Machine-learning estimates for known or invented materials (not calculations).

Within ML-DFT (r2SCAN), NbTh₂Ba₂TlO₉ (space group P3̄m1, No. 164) is found to have an estimated band gap of 2.60 eV. Os₇U₄Ge₆ (100) (space group P4bm, No. 100) was studied in ML-DFT (r2SCAN), where its work function equals 4.04 eV. Zn2InPS2 (space group Imm2) (temperature: 300) was studied in ML-r2SCAN+rVV10, where its mean lattice thermal conductivity with one isotope of each element at 300 K by the Boltzmann equation in r2SCAN equals 20.7 W/(m K). Within ML-r2SCAN with HSE06's shift, amorphous Ta₂O₅-ZrO₂-TiO₂ (molar ratio 69.5:22:8.5) (remark: a learned potential made the glass; this method failed a lab check) is found to have an estimated Tauc gap of 4.61 eV. a-HfSiO₄ with an Au₃Ba overlayer was studied in ML-DFT (r2SCAN) (remark: a learned potential made the glass; this method failed a lab check), where its effective work function equals 3.71 eV. Within ML-r2SCAN+rVV10, amorphous La60N40 at 2.788 g/cm³ (remark: a learned potential made the glass) is found to have a Young's modulus of 79 GPa. Within ML-r2SCAN+rVV10, 1L HfSe₂ on a Zn (0001) electrode is found to have a unrelaxed work of separation of 0.49 J/m². Cu migration by the vacancy mechanism in CuAlS2 (space group I-42d) (charge: 1, path: the easiest) was studied in ML-HSE06 on a learned potential's paths, where its migration barrier equals 0.86 eV. PbSnSr₂N₄ (space group P1̄, No. 2) was studied in ML-DFT (r2SCAN), where its estimated band gap equals 0.77 eV. Within ML-r2SCAN+rVV10 with HSE06 band edges, R3̄ CaSnF₆ (011̄2) on top of 4H SiC (112̄0) is found to have a valence offset (film less substrate) of -4.99 eV. SnPbP₄N₈ (space group Cm, No. 8) was studied in ML-G0W0 with spin-orbit coupling, where its estimated band gap equals 3.89 eV. Within ML-DFT (r2SCAN), SnMnLi₂S₄ (032) (space group Pc, No. 7) is found to have a surface energy of 0.47 J/m2. 1L PbI₂ on a Ru (0001) electrode was studied in ML-r2SCAN+rVV10, where its unrelaxed work of separation equals 0.71 J/m². FrCs3K4Sr4Br16 (space group Pnnm) was studied in ML-DFT (r2SCAN), where its hole mass equals 7.0 m_e. Within ML-r2SCAN+rVV10 with HSE06 band edges, Fm3̄m Pt (100)/I4₁/amd Mg₂NF (001) (remark: this method failed a lab check) is found to have an electron barrier of 2.02 eV. Within ML-HSE06+SOC, the ZnₓCd₁₋ₓS (x = 0.5625)/HgₓCd₁₋ₓS (x = 0.625) interface on a (001) InP substrate (remark: this method failed a lab check) is found to have a hole barrier from the first layer into the second of -0.25 eV. BaAgHg (space group P-6m2) was studied in ML-DFT (r2SCAN), where its shear modulus equals 11.5 GPa. La2MgFeCoO7 (space group Cm) was studied in ML-r2SCAN+U, where its hole mass equals 1.17 m_e. Within ML-HSE06 on a learned potential's paths, Sr migration by the vacancy mechanism in SrBi2Ta2S9 (space group Cmc21) (charge: 2, path: the easiest) is found to have a migration barrier of 2.05 eV. Within ML-DFT (r2SCAN), the (10-14) surface of MnAlC2 (space group P63/mmc) is found to have a surface energy of 1.72 J/m2. Au₃Ag₂Ba (202̄1) (space group P6/mmm, No. 191) was studied in ML-DFT (r2SCAN), where its work function equals 3.44 eV. Within ML-r2SCAN+rVV10, W (110) on MoB₂ (011̄2) (remark: this method failed a lab check) is found to have a work of separation of 4.64 J/m². amorphous SiO₂-Ta₂O₅ (molar ratio 68.4:31.6) was studied in ML-r2SCAN+rVV10 (remark: a learned potential made the glass), where its Young's modulus equals 73 GPa. Within ML-r2SCAN+rVV10, Ga(010) on ZrO2-ended BaZrO3(001) (cubic perovskite structure) (remark: this method failed a lab check) is found to have a work of separation of 0.93 J/m². Within ML-DFT (r2SCAN), GaCuBa₂ (space group P2₁/m, No. 11) is found to have a bulk modulus of 21.7 GPa. SrHfO3/LaScO3 on La0.5Y0.5ScO3(001) was studied in an ML model of a dielectric-dependent hybrid+SOC (remark: this method failed a lab check), where its hole barrier from the first layer into the second equals -0.54 eV. Within ML-DFT (r2SCAN), Mn₃SiCu₆ (space group C2/m, No. 12) is found to have a shear modulus of 55 GPa. ScI₂ (space group P4̄2₁m, No. 113) was studied in ML-DFT (r2SCAN), where its estimated band gap equals 0.19 eV. Cu₅Zr₃ (100) (space group Fmm2, No. 42) was studied in an ML model of the study of adsorption in HSE06+D4 (starting from r2SCAN's structures), where its adsorption energy of CO by HSE06+D4 equals -2.88 eV. amorphous In₂O₃-SnO₂-GeO₂-ZnO (molar ratio 63.9:13.1:13.1:9.8) was studied in ML-r2SCAN+rVV10 (remark: a learned potential made the glass), where its formation energy equals -1.77 eV/atom. amorphous B₆₅Ta₂₂Y₈H₅ (mass density 2.296 g cm⁻³) was studied in ML-r2SCAN+rVV10 (remark: a learned potential made the glass), where its Young's modulus equals 251 GPa. Within ML-DFT (r2SCAN), CuTiAs₂ (100) (space group P4/nmm, No. 129) is found to have a work function of 4.71 eV.